Rough figures, taken from calculations and perturbed at random.

The approximate r2SCAN data give the energy relative to the main interface site (in place of P, in the second atomic layer of InP) for C_As or C_P at the In0.5Al0.5As/InP(001) interface (1.43×10¹⁴ per cm²) as 0.2 eV.
The approximate HSE06 value of the energy relative to the main interface site (in place of Ga, in the second atomic layer of Al0.25Ga0.75As) for Sc_Al or Sc_Ga at the Al0.25Ga0.75As/GaAs(001) interface (1.56×10¹⁴ per cm²) is 0.0 eV.
In this work, the energy relative to the main interface site (in place of Ga, in the interior of Al0.25Ga0.75N) for In in place of Al or Ga at the interface of Al0.25Ga0.75N on GaN(0001) (2.85×10¹⁴ per cm²) at the approximate r2SCAN level is about 0.04 eV.
For a system consisting of Fe in place of Ga or In at the interface of In0.25Ga0.75N on GaN(0001) (2.85×10¹⁴ per cm²) (remark: a nearly equal site gives another shift), the approximate r2SCAN energy relative to the main interface site (in place of Ga, in the first atomic layer of GaN) is 0.0 eV.
